# Neural-network predictions for real and hypothetical materials (not calculations)

Calculations on interstitial H in CaNb2O6 (Pnma) with an ML model of the study of a defect (r²SCAN, against HSE06's band edges, with one trapped carrier's self-interaction removed) (remark: further charges may be stable) yield a defect's formation energy in mid-gap, under the growth that favours it of -0.4 eV.
With an ML model of the study of a defect (r²SCAN, against HSE06's band edges), we obtain for an interstitial H atom (H_{i}) in Al2CTe (I-42d) (remark: further charges may be stable) a defect's formation energy in mid-gap, under the growth that favours it of 0.8 eV.
With ML-r²SCAN with HSE06 band edges, we obtain for In on the Ge site (In_{Ge}) in germanium carbide (R3m) (growth conditions most conducive to defect formation) (remark: further charges may be stable) a formation energy with Fermi level in mid gap of 2.1 eV.
Calculations on an interstitial H atom (H_{i}) in Sc2TiO5 (Cmc21) with an ML model of the study of a defect (r²SCAN, against HSE06's band edges) (remark: further charges may be stable) yield a defect's formation energy in mid-gap, under the growth that favours it of 0.3 eV.
With ML-r²SCAN with HSE06 band edges, we obtain for N on O's site in MgSiO3 (Pbca) (in the growth that favours it most) (remark: further charges may be stable) a formation energy with Fermi level in mid gap of 1.7 eV.
With an ML model of the study of a defect (r²SCAN+rVV10, against HSE06's band edges), we obtain for P on the S site (P_{S}) in Ge2SiS6 (I212121) (remark: further charges may be stable) a defect's formation energy in mid-gap, under the growth that favours it of 1.4 eV.
With an ML model of the study of a defect (r²SCAN+rVV10, against HSE06's band edges), we obtain for an interstitial Co atom (Co_{i}) in B2C18O4F12 (P21/c) (remark: further charges may be stable) a defect's formation energy in mid-gap, under the growth that favours it of 3.4 eV.
Calculations on Sm on the Lu site (Sm_{Lu}) in Lu2Ti4O11 (C2/c) (growth conditions most conducive to defect formation) with ML-r²SCAN with HSE06 band edges (remark: further charges may be stable) yield a formation energy with Fermi level in mid gap of 0.3 eV.